Cs₂YHfIn₃Se₇ (space group P-42m) was studied in ML-r2SCAN+rVV10, where its effective mass of holes equals 0.7 m0.